These calculated values have been blurred a little, so none is exact

With approximate HSE06, we obtain for interstitial Pt with charge 0 in AlN (wurtzite) a migration energy (within the (0 0 1) plane) of 0.99 eV. Calculations on a nearest-neighbor pair of a H_i interstitial and a nitrogen atom occupying an oxygen site in hexagonal La2O3 [P-3m1] with approximate HSE06 (remark: N_O–H_i(+5) may not be converged; N_O(+4) may not be converged) yield an energy lowering upon pairing, N_O(+4) + H_i(+1) → N_O–H_i(+5) of -0.14 eV. With approximate HSE06, we obtain for Mg at a site normally held by Ga paired with a single Sn atom replacing Ga at nearest-neighbour distance in zinc-blende GaAs a binding energy (positive if they attract) (Mg_Ga(-1) + Sn_Ga(+1) → Mg_Ga–Sn_Ga(0)) of 0.61 eV. Calculations on a nearest-neighbor pair of a V_N vacancy and O on the N site in beta-Si3N4 with approximate HSE06 (remark: the host may rearrange around O_N(0)) yield a binding energy in the neutral charge state of 2.93 eV.